Approximate values from a learned model for possibly hypothetical materials (not first-principles results):

ML-DFT (r2SCAN) run on AlCuGaZr in Pmmm, #47 finished: r.m.s. Fermi speed = 6.81 ×10⁵ m/s